# Estimates from a network trained on simulations for possibly hypothetical materials (not calculations)

When CoSi on GaSb(001) is calculated with ML-DFT-r2SCAN, the interface energy is 1.6 J/m².